Calculated results with some random noise added

| compound | symmetry | case | theory | remark | result |
|---|---|---|---|---|---|
| monoclinic HfO2 | P21/c | S-on-O substitution adjacent to a vacancy on the O sublattice | approximate HSE06 | a level of S_O–v_O may be missing | binding energy (positive if they attract) (Fermi level at the conduction band's bottom) 0.78 eV |
| 4H-SiC | - | F substituting for C and the N_i defect on neighbouring sites | approximate HSE06 | F_C–N_i(+2) can rearrange into a lower defect; F_C–N_i can rearrange into a lower defect | distance of the +2/+1 level below the conduction band 2.82 eV |
| wurtzite GaN | - | Mn-on-Ga substitution as a nearest neighbour of Sn occupying one Ga site | approximate HSE06 | - | pair binding energy for a Fermi level at the conduction band's bottom 0.64 eV |